# Properties predicted by machine learning for possibly hypothetical materials (not first-principles results)

Ca$_3$WO$_6$ (10$\bar{1}$)/Mg$_3$Sb$_2$ (0001) interface, fit 3 by ML-r2SCAN+rVV10 => shortest distance across 1.91 Å
In$_2$Pd$_5$Hf (I4/mmm) by ML-DFT-r2SCAN => interband ε2 (1.25 eV) 22.7
Ir$_2$Ga$_{15}$Zn$_3$Mg$_3$Ba$_4$ (Pmmm) by ML-DFT-r2SCAN => elastic constant (C11) 103 GPa
YRuSi3 (I4mm) by ML-DFT-r2SCAN => states at Fermi level with spin-orbit coupling 0.330 per eV per atom
SrCe2Nd4CoSe6S5 (Pc, No. 7), at 300 K by ML-DFT-r2SCAN => median speed (heat carriers) 2.05 km/s
MnMgCa$_2$Se$_2$OF$_2$ (I4/mmm), at 300 K by ML-DFT-r2SCAN => lattice thermal conductivity 2.22 W/(m K)
Pt$_2$Ca$_2$Ge (C2/c) by ML-DFT-r2SCAN => sunlight absorbed by an opaque piece 47.3 %
TaZr (P4/nmm) by ML-DFT-r2SCAN => cohesive energy with spin-orbit coupling 6.49 eV/atom